These calculated values have been blurred a little, so none is exact.

For a system consisting of F_O-Va_O in anatase TiO2 (I41/amd), the approximate r2SCAN E_rel (lowest found at r = 4.51 Å, q = +3, zero at the nearest pair) is about 0.1 eV.
Q: What is the approximate r2SCAN E_rel (lowest found at r = 3.91 Å, q = 0, zero at the nearest pair) for Al on Si's site next to O on N's site in β-Si3N4 (P63/m)? A: about 1.03 eV.
The value we adopt for the approximate r2SCAN E_rel (lowest found at r = 4.57 Å, q = 0, zero at the nearest pair) of Cl_O-Li_Zn in wurtzite ZnO (P63mc) is about 0.47 eV.
For reference, the approximate r2SCAN E_rel (lowest found at r = 3.23 Å, q = +2, zero at the nearest pair) for S_N-Sn_Ga in hexagonal GaN is -0.3 eV.
